The numbers that follow are not calculations or measurements: all are machine-learned estimates of what the specified method would give. Some random noise has been added.

According to ML-estimated r2SCAN, the interface segregation energy (lowest-energy interface site minus semiconductor bulk site) for a substitutional Ge atom at the interface between Lu and Si(111) (remark: an idealized interface) equals -0.7 eV.
Note on an interface between Rh (fcc) and Ge(110) containing Mo at an interstitial site (remark: an idealized interface): energy of segregation (dopant at the optimal interface site minus dopant in the semiconductor) with ML-estimated r2SCAN is -2.3 eV.
If ML-estimated HSE06 is used for an extra Cl atom between lattice sites trapped by the AsV complex in Ge (Fd-3m), the resulting incremental binding energy (separate cluster and interstitial minus the combined complex, all neutral) is 2.52 eV.
When a single Hf interstitial in the interfacial region of ErAu/SiGe(110) (remark: an idealized interface) is treated with ML-estimated r2SCAN, the interfacial dopant segregation energy is -2.40 eV.
The ML-estimated HSE06 number for the defect binding energy (pair and separate parts all uncharged, positive means bound) of Pd at an interstitial site immediately neighbouring Sb occupying one S site in bulk 2H-MoS2 is 1.0 eV.
The ML-estimated HSE06 functional places the pair binding energy for the first-neighbour pair formed by the S-on-O substitution and interstitial O in Hf0.5Zr0.5O2 in hafnia's polar orthorhombic form, with Hf and Zr in alternate (001) planes (remark: all defects neutral) at 0.7 eV.
Checked the ML-estimated HSE06 neutral binding energy (referenced to the two isolated neutral defects, positive if pairing is favoured) for the nearest-neighbour pair of Ni at an interstitial site and an extra Pd atom between lattice sites in germanium and got 0.5 eV.
